A fitted model's guesses for known or invented materials (not first-principles results).

ML-r2SCAN meta-GGA run on Pb3Ca–a-ZrO2 interface (remark: a learned potential made the glass; this method failed a lab check) finished: EWF = 3.64 eV
ML-r2SCAN meta-GGA run on crystalline Ag3AlC4–a-ZrO2 interface (remark: a learned potential made the glass; this method failed a lab check) finished: EWF = 3.92 eV
ML-r2SCAN meta-GGA run on NiSr–a-ZrO2 interface (remark: a learned potential made the glass; this method failed a lab check) finished: EWF = 3.57 eV
ML-r2SCAN meta-GGA run on TcRh–a-SiO2 interface (remark: a learned potential made the glass; this method failed a lab check) finished: EWF = 4.46 eV
ML-r2SCAN meta-GGA run on Ir3Al–a-HfO2 interface, with 4.5 O/nm² at the interface (remark: a learned potential made the glass; this method failed a lab check) finished: EWF = 4.85 eV
ML-r2SCAN meta-GGA run on Tc–a-Al2O3 interface, with 2 O/nm² at the interface (remark: a learned potential made the glass; this method failed a lab check) finished: EWF = 4.45 eV
ML-r2SCAN meta-GGA run on AgOs–a-ZrO2 interface (remark: a learned potential made the glass; this method failed a lab check) finished: EWF = 4.04 eV
ML-r2SCAN meta-GGA run on crystalline Zr3Mo–a-HfSiO4 interface, with 7 O/nm² at the interface (remark: a learned potential made the glass; this method failed a lab check) finished: EWF = 3.81 eV
ML-r2SCAN meta-GGA run on VRe on amorphous Al2O3 (remark: a learned potential made the glass; this method failed a lab check) finished: EWF = 4.04 eV
ML-r2SCAN meta-GGA run on Nb3Ti–a-Al2O3 interface, with 4.5 O/nm² at the interface (remark: a learned potential made the glass; this method failed a lab check) finished: EWF = 3.98 eV
ML-r2SCAN meta-GGA run on AuCo–a-HfO2 interface, with 4.5 O/nm² at the interface (remark: a learned potential made the glass; this method failed a lab check) finished: EWF = 5.55 eV
ML-r2SCAN meta-GGA run on crystalline WTaN2–a-Al2O3 interface (remark: a learned potential made the glass; this method failed a lab check) finished: EWF = 4.84 eV
ML-r2SCAN meta-GGA run on crystalline WYC2–a-Al2O3 interface, with 2 O/nm² at the interface (remark: a learned potential made the glass; this method failed a lab check) finished: EWF = 3.75 eV
ML-r2SCAN meta-GGA run on Mo3Y–a-HfO2 interface (remark: a learned potential made the glass; this method failed a lab check) finished: EWF = 3.39 eV
ML-r2SCAN meta-GGA run on La3Cd–a-ZrO2 interface, with 4.5 O/nm² at the interface (remark: a learned potential made the glass; this method failed a lab check) finished: EWF = 3.50 eV
ML-r2SCAN meta-GGA run on Co3Ni–a-ZrO2 interface (remark: a learned potential made the glass; this method failed a lab check) finished: EWF = 4.37 eV
ML-r2SCAN meta-GGA run on Ag3Ru–a-Al2O3 interface (remark: a learned potential made the glass; this method failed a lab check) finished: EWF = 4.20 eV
ML-r2SCAN meta-GGA run on Co3Ti–a-HfSiO4 interface (remark: a learned potential made the glass; this method failed a lab check) finished: EWF = 4.26 eV
ML-r2SCAN meta-GGA run on largely disordered BeIr on amorphous HfSiO4 (remark: a learned potential made the glass; this method failed a lab check) finished: EWF = 4.67 eV
ML-r2SCAN meta-GGA run on Pt3Ta–a-SiO2 interface (remark: a learned potential made the glass; this method failed a lab check) finished: EWF = 4.69 eV
ML-r2SCAN meta-GGA run on Nb3Al–a-Al2O3 interface (remark: a learned potential made the glass; this method failed a lab check) finished: EWF = 3.84 eV
ML-r2SCAN meta-GGA run on Ta3Sr–a-HfSiO4 interface (remark: a learned potential made the glass; this method failed a lab check) finished: EWF = 3.65 eV
ML-r2SCAN meta-GGA run on crystalline TaTc on amorphous ZrO2 (remark: a learned potential made the glass; this method failed a lab check) finished: EWF = 3.88 eV
ML-r2SCAN meta-GGA run on largely disordered Y3Ru–a-Al2O3 interface (remark: a learned potential made the glass; this method failed a lab check) finished: EWF = 3.26 eV